ML estimates for possibly hypothetical materials.

Formula  Theory  Remark  Young's modulus (Y) [GPa]
amorphous W62Ti27Al11  ML-r²SCAN  a learned potential made the glass; the modulus is about 15% above a fully relaxed glass's  169